Output of a DFT surrogate for possibly hypothetical materials (not first-principles results)

Calculations on cubic SrTiO3(100)/cubic SiC2N4(110) with ML-r2SCAN+rVV10 yield a minimum atom–atom distance between film and substrate of 1.78 Å. Calculations on LaCoSO6 (space group P312, No. 149) with ML-r2SCAN+U yield a largest squared thickness coupling factor of 0.37 %. With ML-r2SCAN+rVV10, we obtain for orthorhombic SrSn(010)/rhombohedral Ga2O3(01-12), lattice match 2 a dipole potential step across the interface of -1.94 eV. With ML-r2SCAN, we obtain for ZnCu4As2 (space group P42/mnm, No. 136) a D(E_F) of 0.187 per eV per atom. With ML-HSE06, we obtain for NaLi2Ti3Cs3F18 (space group P1, No. 1) an estimated minimum direct band gap of 6.60 eV. Calculations on a lithium atom occupying a magnesium lattice site in MgCd3Te4 (space group P-43m, No. 215) with ML-r2SCAN+rVV10 with HSE06 band edges (remark: further charges may be stable) yield a trap depth E_c − E_t (-/0) of 1.90 eV. With ML-r2SCAN+rVV10, we obtain for Pb3ZnSe2 (space group I4/mmm, No. 139) a free-carrier plasma energy without interband screening of 3.61 eV. With ML-r2SCAN, we obtain for La(H2PO4)3 (space group R3c, No. 161) an electron effective mass m_e* along the c direction of 7.3 m_0. Calculations on TaAgTe2Pd3S4 (space group P42/m, No. 84) with ML-r2SCAN yield a S-wave velocity V_S of 1.56 km/s. Calculations on cuprite Cu2O(110)/orthorhombic InGaN2(100) [wurtzite (11-20)] with ML-r2SCAN+rVV10 yield a dipole potential step across the interface of -0.20 eV. With ML-r2SCAN+rVV10, we obtain for the Au(111)–LaAlO3(10−14) interface (remark: this method failed a lab check) a contact angle θ of 109 degrees. With ML-r2SCAN+U and HSE06, we obtain for ScMoF6 (space group R-3) a highest infrared-active longitudinal optical mode frequency of 651 cm⁻¹. With ML-r2SCAN, we obtain for PdAgAu14 (space group P-3, No. 147) a Fermi-level DOS including spin-orbit effects of 0.297 per eV per atom. Calculations on KBi4O6Br (space group R3) (at 300 K) with ML-r2SCAN+rVV10 yield a cutoff frequency for 90% of the phonon heat transport of 191 cm⁻¹. With ML-r2SCAN, we obtain for PdN4 (space group I4/m) a net magnetization of 0.000 μB/atom. With ML-r2SCAN+SOC, we obtain for C15H15FAl4O2S2 (space group P-1) a linear-in-k valence-band spin-splitting parameter of 0.0000 eV Å.